Estimates for ideal, clean interfaces

Formula & Functional & Remark & Work of separation [J/m²] \\
\hline
Pm-3m NbIr3(100) on P63/mmc Mg(10-11) & ML-r2SCAN+rVV10 & - & 3.8 \\
tetragonal ZrS(001)/hexagonal Zr₂N₂S(0001) & ML-r2SCAN+rVV10 & this method failed a lab check: work of separation & 0.81 \\
monoclinic Nb₆C₅(021)/orthorhombic PbO(100) & ML-r2SCAN+rVV10 & this method failed a lab check: work of separation & 0.97 \\
Ca(111) on top of SrSnO₃(001) & ML-r2SCAN+rVV10 & this method failed a lab check: a work of adhesion's change between two substrates & 3.34 \\
Zn(0001) on top of PbF₂(111) & ML-r2SCAN+rVV10 & this method failed a lab check: a work of adhesion's change between two substrates & 0.42 \\
cubic Pt(111)/cubic Cu₃TaSe₄(110) & ML-r2SCAN+rVV10 & this method failed a lab check: work of separation & 1.34 \\
cubic Nb(110)/tetragonal AgGaSe₂(103) & ML-r2SCAN+rVV10 & this method failed a lab check: work of separation & 2.69 \\
AgMg(110) on top of rutile-structured SiO₂(100) & ML-r2SCAN+rVV10 & this method failed a lab check: a work of adhesion's change between two substrates & 0.51 \\